Learned estimates of DFT results for real and hypothetical materials:

When the (111) face of Mo₃Ni₇RuSi₈ (P2₁, #4) is calculated with ML-r2SCAN, the surface energy γ is 2.07 J m⁻².
When AsCuGa₆S₅ (P2₁2₁2₁, #19) is calculated with ML-HSE06, on the structure from r²SCAN+rVV10, the ion-clamped dielectric constant from the HSE06 hybrid functional is 7.67.
When the Pd(111)–monolayer PbI₂ interface is calculated with ML-r²SCAN+rVV10, the work per unit area to rigidly separate the interface is 1.11 J m⁻².
We ran ML-r²SCAN+U on the (01-12) surface of La2NiTiO6 (R-3) and found that its surface energy γ is 1.31 J m⁻².
We ran ML-r2SCAN on Ca₁₉Nb₃O₂Se₂₄Zn (Pm, #6) and found that its shear elastic modulus is 26.9 GPa.
When Fm-3m Ag(100) on R-3m Sb2Te3(0001) is calculated with ML-r²SCAN+rVV10 with HSE06 band edges (remark: this method failed a lab check), the Schottky barrier to the conduction band is -0.32 eV.
We ran ML-r2SCAN on the neutral gallium vacancy in Ga₂La₅N₆ (C2/m, #12) (under gallium-rich conditions) and found that its E_form is 1.72 eV.
When the (331) face of Fe₃IrPd₂ (Cmmm, #65) is calculated with ML-BEEF-vdW, on RPBE's structures, the BEEF-vdW hydrogen adsorption energy E_ads is -0.47 eV.
When the (100) face of AlBaGeLaO₆ (P4/nmm, #129) is calculated with ML-r2SCAN, the surface energy γ is 1.25 J m⁻².
We ran ML-r2SCAN on amorphous SiO₂/HfO₂ with a mixed-oxide dipole layer (50% Po, 50% Mg) (remark: a learned potential made the glass; this method failed a lab check; the HfO2 is largely crystalline) and found that its gate threshold voltage shift is -0.708 V.
When amorphous S₀.₄₈Te₀.₃₅Ge₀.₁Se₀.₀₇ is calculated with ML-r²SCAN+rVV10 (remark: a learned potential made the glass), the ΔE_f is -0.01 eV atom⁻¹.
We ran ML-r2SCAN on CaIn₅TiZn (P312, #149) and found that its free-carrier plasma frequency is 3.56 eV.
When CaMnOSe (Cmc2₁, #36) is calculated with ML-r2SCAN, the predicted E_gap is 2.35 eV.
When amorphous Sb37Se40S23 is calculated with ML-r²SCAN with HSE06's shift (remark: a learned potential made the glass; this method failed a lab check), the predicted Tauc gap energy E_T is 1.45 eV.
When the Ti(0001)–monolayer PtSe₂ interface is calculated with ML-r²SCAN+rVV10, the work per unit area to rigidly separate the interface is 3.93 J m⁻².
We ran ML-r²SCAN+rVV10 on amorphous Hf₀.₇₇Al₀.₁₄Ti₀.₀₉O₁.₉₃ (remark: a learned potential made the glass) and found that its elastic modulus (E) is 149 GPa.
When the phosphorus vacancy in BaFPZn (P4/nmm, #129) is calculated with ML-HSE06 (remark: further charges may be stable), the E(0/+1) - E_VBM is 1.26 eV.
We ran ML-PBEsol on the (411) face of AgCa₂PdSi₂Sr₂ (I4/mcm, #140) and found that its surface energy γ is 0.81 J m⁻².
We ran ML-HSE06 + SOC on the Hg₀.₃₇₅Zn₀.₆₂₅S₀.₆₂₅Se₀.₃₇₅/GaAs heterojunction, coherently strained to (001)-oriented InP (remark: this method failed a lab check) and found that its conduction band offset (GaAs relative to Hg₀.₃₇₅Zn₀.₆₂₅S₀.₆₂₅Se₀.₃₇₅) is 0.26 eV.
We ran ML-r2SCAN on amorphous Si43Sb12Te45 (remark: a learned potential made the glass) and found that its dielectric constant κ (static) is 15.0.
When Fm3̄m KCl(100) with a P4/mmm TiAl(110) overlayer, coincidence cell 2 is calculated with ML-r²SCAN+rVV10 with HSE06 band edges (remark: this method failed a lab check), the Schottky barrier to the conduction band is 1.61 eV.
We ran ML-r²SCAN+rVV10 on amorphous Hf91Nb9 oxynitride with 50% N (remark: a learned potential made the glass) and found that its elastic modulus (E) is 165 GPa.
When Ba₄EuO₁₂Pd₃ (C2/m, #12) is calculated with ML-r²SCAN, quasi-harmonic to first order, the r2SCAN-calculated average linear thermal expansivity at T = 300 K is 10.5 ppm/°C.
We ran an ML model of a dielectric-dependent hybrid + SOC on the KTaO₃/BiGaO₃ heterojunction, coherently strained to (001)-oriented SrTiO₃ (remark: this method failed a lab check) and found that its valence band offset (KTaO₃ relative to BiGaO₃) is -1.07 eV.